Estimates, from a fitted model

For each compound: ML-estimated band gap energy [electron volts]; ML-estimated dielectric constant
Li3AlAs2 | 1.87, 12.5
Sr3Ga2(PSe4)4 | 2.29, 10.7
Rb3AsS3 | 2.96, 7.4
Ag2Pt(IO3)6 | 2.44, 9.4
Na4MgSn0.6Si1.4Se6 | 2.45, 11.3
HoGa3S6 | 2.76, 12.6
Al2Fe | 0.20, 48.2
CsIn0.96Al0.04Te2 | 2.00, 8.9
LiAs0.99Sb0.01Se2 | 1.11, 21.9
BiI0.41Br0.59 | 0.16, 23.9
CePbN2 | 1.19, 45.3
GaP0.97N0.03 | 2.13, 11.3
RbSrCl3 | 7.59, 6.6
CaMg1.36Zn0.64N2 | 2.76, 16.3
H0.01Ag0.99O | 1.14, 23.2
SrLi2P0.1Ta1.9O7 | 4.00, 35.8